Machine-learning estimates for real and hypothetical materials (not first-principles results).

* NaMg₆GaO₈ (Fm-3m): ML-r2SCAN+U (remark: without LO-TO splitting) maximum zone-center phonon frequency (no LO-TO splitting) 641 cm-1
* Rb2PbO3 (Cmc21): ML-r2SCAN (remark: without LO-TO splitting) maximum zone-center phonon frequency (no LO-TO splitting) 595 cm-1
* CsAl3Ag2As4Se3 (I-4): ML-r2SCANh (remark: without LO-TO splitting) maximum zone-center phonon frequency (no LO-TO splitting) 385 cm-1
* Nb15O37 (C2/m): ML-r2SCAN (remark: without LO-TO splitting) maximum zone-center phonon frequency (no LO-TO splitting) 959 cm-1
* TiCu₆Si₃Ag₂S₁₂ (P-4m2): ML-r2SCAN+rVV10 (remark: without LO-TO splitting) maximum zone-center phonon frequency (no LO-TO splitting) 540 cm-1
* Rb8GdB7O16 (I-42d): ML-r2SCAN (remark: without LO-TO splitting) maximum zone-center phonon frequency (no LO-TO splitting) 1430 cm-1
* Zn₈Sn₃Ge₂₁Ru₈ (I4mm): ML-r2SCAN (remark: without LO-TO splitting) maximum zone-center phonon frequency (no LO-TO splitting) 295 cm-1
* C₁₄H₁₂O₃ (R32): ML-r2SCAN (remark: without LO-TO splitting) maximum zone-center phonon frequency (no LO-TO splitting) 3197 cm-1
* Al₄CdInGeAs₇ (I-42d): ML-r2SCAN+rVV10 (remark: without LO-TO splitting) maximum zone-center phonon frequency (no LO-TO splitting) 369 cm-1
* Ba₃CrN₃ (P6₃/m): ML-r2SCAN (remark: without LO-TO splitting) maximum zone-center phonon frequency (no LO-TO splitting) 814 cm-1
* In10Sb5As2P3 (I-42d): ML-r2SCAN+rVV10 (remark: without LO-TO splitting) maximum zone-center phonon frequency (no LO-TO splitting) 313 cm-1
* NiTe2 (Pa-3): ML-r2SCAN (remark: without LO-TO splitting) maximum zone-center phonon frequency (no LO-TO splitting) 183 cm-1
* YSc(VO₄)₂ (I-4m2): ML-r2SCAN (remark: without LO-TO splitting) maximum zone-center phonon frequency (no LO-TO splitting) 933 cm-1
* Cu2MnSnSeS3 (Cm): ML-r2SCAN (remark: without LO-TO splitting) maximum zone-center phonon frequency (no LO-TO splitting) 329 cm-1
* Cd2PdO4 (P4122): ML-r2SCAN (remark: without LO-TO splitting) maximum zone-center phonon frequency (no LO-TO splitting) 608 cm-1
* Sr4Ca2In3Ga3Se15 (Cmc21): ML-r2SCAN+rVV10 (remark: without LO-TO splitting) maximum zone-center phonon frequency (no LO-TO splitting) 301 cm-1